Surrogate-model predictions for known or invented materials (not calculations).

## Si8Ni21Pd3 [Pmm2]
ML-r²SCAN results
bulk modulus: 220 GPa

## LaSc$_{4}$Mg$_{5}$ [Cmcm, orthorhombic]
ML-r²SCAN results
bulk modulus: 45.6 GPa

## FrBaNbS4 [P21/m]
ML-r²SCAN+rVV10 results
bulk modulus: 21.1 GPa

## CaGe(GaO$_{3}$)$_{2}$ [R-3c, rhombohedral]
ML-r²SCAN results
bulk modulus: 151 GPa

## Ba2BiH2 [I4/mmm]
ML-r²SCAN+rVV10 results
bulk modulus: 27.3 GPa

## NdNa(SO$_{4}$)$_{2}$ [P-1, triclinic]
ML-r²SCAN results
bulk modulus: 58 GPa

## La$_{3}$Cu$_{2}$Ir$_{4}$ [C2/m, monoclinic]
ML-r²SCAN results
bulk modulus: 124 GPa

## ZrSrAl [P63mc]
ML-r²SCAN results
bulk modulus: 44.5 GPa

## HfNbPtN$_{2}$ [P-4m2, tetragonal]
ML-r²SCAN results
bulk modulus: 259 GPa

## K2GaAlO4 [Pbca]
ML-r²SCAN results
bulk modulus: 71 GPa

## Y$_{5}$N$_{4}$H [C2/m, monoclinic]
ML-r²SCAN results
bulk modulus: 140 GPa

## CuCa$_{2}$InSe$_{4}$ [Cm, monoclinic]
ML-r²SCAN+rVV10 results
bulk modulus: 47.0 GPa

## Sc3InP2 [P63/mmc]
ML-r²SCAN+rVV10 results
bulk modulus: 85 GPa

## BF$_{3}$ [P6$_{3}$/m, hexagonal]
ML-r²SCAN+rVV10 results
bulk modulus: 13.8 GPa

## P2NHF4 [P21/c]
ML-r²SCAN+rVV10 results
bulk modulus: 12.3 GPa

## ScMg$_{2}$Au$_{3}$ [C2/m, monoclinic]
ML-r²SCAN results
bulk modulus: 95 GPa

## ordered Ga$_{0.875}$Al$_{0.125}$RhF$_{6}$ [R-3, rhombohedral]
ML-r²SCAN results
bulk modulus: 44.9 GPa

## K2Mo2O7 [Cmce]
ML-r²SCAN results
bulk modulus: 32.1 GPa

## Ag$_{24}$Hf$_{7}$BO$_{32}$ [R3, rhombohedral]
ML-r²SCAN results
bulk modulus: 123 GPa

## Cs27Sc3Tl9SnO16 [Cc]
ML-r²SCAN results
bulk modulus: 13.9 GPa

## ordered BaMg$_{0.5}$Zn$_{2.5}$ [P1, triclinic]
ML-r²SCAN results
bulk modulus: 33.1 GPa

## CsC$_{5}$ [C2/c, monoclinic]
ML-r²SCAN+rVV10 results
bulk modulus: 79 GPa

## LaMgZr2 [P4mm]
ML-r²SCAN results
bulk modulus: 51.6 GPa

## Ca2HfO4 [Pmc21]
ML-r²SCAN results
bulk modulus: 133 GPa